Read every value below as a machine-learned estimate of what the stated method would give, not as a calculation or measurement. Some random noise has been added.

System: MoS2 (P63/mmc) with an extra C atom between lattice sites sitting right next to a single Re atom replacing Mo (remark: all defects neutral); functional: ML-HSE06; pair binding energy: 0.9 eV.
The ML-r2SCAN prediction for the relaxed adhesion energy (work per area to split the interface, minimized over which surface keeps the impurity) of the Al(111)/LiF(001) (rock salt structure) interface with N impurities at 4.6e14 cm⁻² (remark: not checked against measurements) is 0.4 J/m².
In ML-HSE06, the pair binding energy (energy of the isolated neutral defects minus that of the neutral pair) associated with a single Ni interstitial in the first coordination shell of one Sn atom in place of a host Si atom in SiGe (F-43m) is 0.4 eV.
ML-HSE06 puts the capture energy (drop in energy on adding one neutral interstitial to the neutral cluster) for the complex formed when Ni at an interstitial site joins the dopant-decorated vacancy Sn2V in germanium at about 2.6 eV.
With the ML-r2SCAN functional, the interfacial dopant segregation energy for an interface between Ni2B (relaxed from COD 1511265) and Si(001) containing an interstitial Pd atom (remark: an idealized interface) works out to -1.34 eV.
